HfSi (Immm, orthorhombic) by ML-r²SCAN -> unscreened Drude plasma energy 3.0 eV